Estimated by a model fitted to DFT

Within ML-estimated r²SCAN+rVV10, the LaB<sub>6</sub>(111)/VTc(100) interface is found to have a work of separation W<sub>sep</sub> of 3.31 J m⁻².
the Ru<sub>5</sub>Si<sub>3</sub>(100)/Ti<sub>4</sub>O<sub>5</sub>(100) interface was studied in ML-estimated r²SCAN+rVV10, where its work of separation W<sub>sep</sub> equals 3.58 J m⁻².
Within ML-estimated r²SCAN+rVV10, the BiAlO<sub>3</sub>(11-20)/NdAlO<sub>3</sub>(10-14) interface is found to have a work of separation W<sub>sep</sub> of 3.38 J m⁻².
Within ML-estimated r²SCAN+rVV10, the LiTl(100)/Y<sub>2</sub>Ti<sub>2</sub>O<sub>7</sub>(100) interface (remark: this method failed a lab check: work of separation) is found to have a work of separation W<sub>sep</sub> of 1.38 J m⁻².
Within ML-estimated r²SCAN+rVV10, P21/c As2Se3(010) on Pbcn CaB2O4(001) is found to have a work of separation W<sub>sep</sub> of 0.27 J m⁻².
Within ML-estimated r²SCAN+rVV10, the YPt<sub>3</sub>(100)/SrNbO<sub>3</sub>(010) interface is found to have a work of separation W<sub>sep</sub> of 3.12 J m⁻².
the W<sub>2</sub>C(101)/Nb<sub>3</sub>Ge(111) interface was studied in ML-estimated r²SCAN+rVV10, where its work of separation W<sub>sep</sub> equals 5.23 J m⁻².
Within ML-estimated r²SCAN+rVV10, the Ta<sub>5</sub>Si<sub>3</sub>(110)/triclinic HfZrO<sub>4</sub>(101) [baddeleyite (-101)] interface (remark: this method failed a lab check: work of separation) is found to have a work of separation W<sub>sep</sub> of 2.3 J m⁻².
Within ML-estimated r²SCAN+rVV10, the YGe(010)/hexagonal Si<sub>3</sub>N<sub>4</sub>(10-10) interface (remark: this method failed a lab check: work of separation) is found to have a work of separation W<sub>sep</sub> of 2.48 J m⁻².
Within ML-estimated r²SCAN+rVV10, the CsAgO(100)/MoSe<sub>2</sub>(0001) interface is found to have a work of separation W<sub>sep</sub> of 0.2 J m⁻².
Within ML-estimated r²SCAN+rVV10, the AgScO<sub>2</sub>(11-20)/V<sub>2</sub>O<sub>5</sub>(001) interface is found to have a work of separation W<sub>sep</sub> of 0.57 J m⁻².
the Cr<sub>3</sub>C<sub>2</sub>(001)/LiPb(11-20) interface was studied in ML-estimated r²SCAN+rVV10, where its work of separation W<sub>sep</sub> equals 2.15 J m⁻².
R-3m Ba3P2O8(0001) on P3221 SiO2(01-11) was studied in ML-estimated r²SCAN+rVV10, where its work of separation W<sub>sep</sub> equals 0.71 J m⁻².
Within ML-estimated r²SCAN+rVV10, Pm-3m ZrRu(100) on Pnma PdSi(101) is found to have a work of separation W<sub>sep</sub> of 4.02 J m⁻².
the CaTiO<sub>3</sub>(001)/BaSiN<sub>2</sub>(010) interface was studied in ML-estimated r²SCAN+rVV10, where its work of separation W<sub>sep</sub> equals 0.59 J m⁻².
Within ML-estimated r²SCAN+rVV10, W(110) on Si2N2O(010) (sinoite structure) (remark: this method failed its lab check) is found to have a work of separation W<sub>sep</sub> of 2.66 J m⁻².
R-3m RbNdSe2(10-14) on R-3m B6As(10-11) was studied in ML-estimated r²SCAN+rVV10, where its work of separation W<sub>sep</sub> equals 0.98 J m⁻².
the NiSi(111)/LaCuOSe(101) interface was studied in ML-estimated r²SCAN+rVV10 (remark: this method failed a lab check: work of separation), where its work of separation W<sub>sep</sub> equals 1.52 J m⁻².
Within ML-estimated r²SCAN+rVV10, the NbPd<sub>3</sub>(001)/Ta<sub>2</sub>C(0001) interface is found to have a work of separation W<sub>sep</sub> of 5.46 J m⁻².
the tungsten carbide-structured TaN(10−10)/Pt<sub>3</sub>Sn(111) interface was studied in ML-estimated r²SCAN+rVV10 (remark: this method has passed no lab check, and failed one on pairs that react), where its work of separation W<sub>sep</sub> equals 1.57 J m⁻².
Within ML-estimated r²SCAN+rVV10, Im-3m Mo(110) on I41/amd ScVO4(110) (remark: this method failed a lab check: work of separation) is found to have a work of separation W<sub>sep</sub> of 1.98 J m⁻².
Within ML-estimated r²SCAN+rVV10, P3121 IrGe4(10-11) on Fm-3m Th(100) is found to have a work of separation W<sub>sep</sub> of 2.74 J m⁻².
the CaSO<sub>4</sub>(001)/NiF<sub>2</sub>(100) interface was studied in ML-estimated r²SCAN+rVV10, where its work of separation W<sub>sep</sub> equals 0.61 J m⁻².
Within ML-estimated r²SCAN+rVV10, the Ni<sub>3</sub>P(101)/cubic C(111) interface (remark: this method failed a lab check: work of separation) is found to have a work of separation W<sub>sep</sub> of 4.83 J m⁻².
the LaGaO<sub>3</sub>(010)/Tl(0001) interface was studied in ML-estimated r²SCAN+rVV10 (remark: this method failed a lab check: a work of adhesion's change between two substrates), where its work of separation W<sub>sep</sub> equals 1.33 J m⁻².
Pm-3m TiTc(110) on Pmn21 Cu2CdSiSe4(010) was studied in ML-estimated r²SCAN+rVV10 (remark: this method failed a lab check: work of separation), where its work of separation W<sub>sep</sub> equals 2.08 J m⁻².
Within ML-estimated r²SCAN+rVV10, the Au(111)/NdPt<sub>2</sub>(110) interface is found to have a work of separation W<sub>sep</sub> of 2.6 J m⁻².
the WSe<sub>2</sub>(0001)/Li<sub>3</sub>P(0001) interface was studied in ML-estimated r²SCAN+rVV10, where its work of separation W<sub>sep</sub> equals 0.35 J m⁻².
Within ML-estimated r²SCAN+rVV10, the Ho<sub>2</sub>O<sub>2</sub>Se(0001)/Bi<sub>2</sub>Ti<sub>4</sub>O<sub>11</sub>(20-1) interface is found to have a work of separation W<sub>sep</sub> of 0.83 J m⁻².
Within ML-estimated r²SCAN+rVV10, the Co<sub>2</sub>MnSn(100)/Y<sub>3</sub>Ge<sub>5</sub>(001) interface is found to have a work of separation W<sub>sep</sub> of 3.98 J m⁻².
Within ML-estimated r²SCAN+rVV10, the LuMg(100)/Cd(10-11) interface is found to have a work of separation W<sub>sep</sub> of 2.42 J m⁻².
the IrGe(011)/AcH<sub>2</sub>(111) interface was studied in ML-estimated r²SCAN+rVV10, where its work of separation W<sub>sep</sub> equals 2.19 J m⁻².